Interstitial S (S_i) in CuGd2KS4 [Cmcm, no. 63] was studied in ML-HSE06 (remark: further charges may be stable), where its transition level above valence band (0/-1) equals 1.61 eV.
the interface of Cd0.375Hg0.625Te with MgTe on CdSe0.4375Te0.5625(001) was studied in ML-HSE06 with spin–orbit coupling (remark: this method failed a lab check), where its hole barrier from the first layer into the second equals 1.07 eV.
Within ML-HSE06, the CsSbS2 (11-1) surface [C2/c, no. 15] (from the bulk band edges) is found to have an ionization potential of 4.69 eV.
A substitutional Mn impurity at the Si site (MnSi) in Zn2GeSiP4 [I-4, no. 82] was studied in ML-r²SCAN with HSE06 band edges (remark: further charges may be stable), where its transition level above valence band (+1/0) equals 0.28 eV.